Machine-learning estimates, not calculations

Within surrogate r2SCAN+rVV10, SrTiO3(110) on a Sr3V2O8(01-12) substrate is found to have a work of separation of 1.3 J/m2. Within surrogate r2SCAN+rVV10, Cu3Al(100) on a CaI2(0001) substrate (remark: this method failed a lab check: work of separation) is found to have a work of separation of 0.2 J/m2.